ML estimates (not calculations).

Crystal  Space group  Method  Remark  Result
Tl31N16Se8O16I  #1  ML-r2SCANh  -  predicted band gap 1.33 eV
Ag2PaF7  #157  ML-r2SCAN  without LO-TO splitting  highest zone-center phonon 522 cm-1